Rough figures, taken from calculations and perturbed at random

{"formula": "monoclinic ZrO2", "case": "Ge on Zr's site next to Si on Zr's site", "xc": "approximate HSE06", "ε(+1/0) above the valence band maximum [eV]": 1.1}
{"formula": "wurtzite GaN", "sg": "P63mc", "case": "Cd substituting for Ga next to substitutional Ca on the Ga site", "xc": "approximate HSE06", "E(-1/-2) − E_VBM [eV]": 1.59}
{"formula": "α-quartz SiO2", "case": "Al_Si substitutional defect in the first coordination shell of one Ga atom in place of a host Si atom", "xc": "approximate HSE06", "thermodynamic -1/-2 level above the valence band [eV]": 3.33}
{"formula": "c-Si", "case": "nearest-neighbour pair of Se occupying one Si site and S occupying one Si site", "xc": "approximate HSE06", "thermodynamic charge transition level (+2/+1) from the valence band [eV]": 0.62}
{"formula": "polar orthorhombic HfO2", "case": "missing Hf atom beside a Ti_Hf substitution", "xc": "approximate HSE06", "remark": "the host may rearrange around Ti_Hf–v_Hf(-1); Ti_Hf–v_Hf can rearrange into a lower defect", "location of ε(-1/-2) above the valence band edge [eV]": 1.77}
{"formula": "wurtzite AlN", "case": "vacancy on the nitrogen site beside substitutional hafnium on the aluminum sublattice", "xc": "approximate HSE06", "position of the -1/-2 level above the VBM [eV]": 4.69}
{"formula": "beta-Ga2O3", "sg": "C2/m", "case": "C on O's site next to N on O's site", "xc": "approximate HSE06", "transition level above valence band (+1/-1) [eV]": 2.81}
{"formula": "sapphire (Al2O3)", "case": "nitrogen replacing an oxygen atom", "xc": "approximate HSE06", "transition level above valence band (+3/+2) [eV]": 1.02}
{"formula": "bixbyite In2O3", "case": "first-neighbour pair formed by one Hf atom in place of a host In atom and substitutional Mo on the In site", "xc": "approximate HSE06", "transition level above valence band (+3/+2) [eV]": 2.17}
{"formula": "hafnon, HfSiO4", "case": "nearest-neighbour configuration of F substituting for O and a single N atom replacing O", "xc": "approximate HSE06", "(+1/0) level measured from the valence band maximum [eV]": 1.75}